ML-HSE06 + spin-orbit coupling gives the interface of In₀.₈₁₂₅Al₀.₁₈₇₅As with GaAs₀.₆₈₇₅Sb₀.₃₁₂₅, strained to InP (001) (remark: this method failed a lab check) a conduction band offset E_c(GaAs₀.₆₈₇₅Sb₀.₃₁₂₅) − E_c(In₀.₈₁₂₅Al₀.₁₈₇₅As) of 0.21 eV.

ML-r²SCAN+rVV10 predicts that Fm-3m ErAs(100) on I4/mmm Ca4Sb2O(001) (remark: this method failed a lab check) has a separation work of 0.85 J/m².

ML-r2SCAN meta-GGA predicts that the (310) surface of Mo5SiB2 [I4/mcm] has a hydrogen adsorption energy calculated with the r²SCAN functional of -1.08 eV.

ML-r²SCAN+rVV10 gives Ta₂O₅-TiO₂-Bi₂O₃ glass (26.1 mol% TiO₂ and 9.6 mol% Bi₂O₃, balance Ta₂O₅) (remark: a learned potential made the glass) a Young's modulus of 89 GPa.

ML-RPBE predicts that the ZrSi(210) surface [Pnma] has an E_ads(Cl) from RPBE of -1.46 eV.

ML-r2SCAN meta-GGA gives NbMn₂Rb₃O₆ [C2/m] a formation energy per atom of -2.12 eV atom⁻¹.

ML-r²SCAN+U predicts that PtMnO₃ [R3c] has a conduction-band effective mass of 1.61 m_e.

ML-r2SCAN meta-GGA predicts that Ru2B3 on Si(001), with segregated Al has a specific interfacial energy of 0.88 J/m².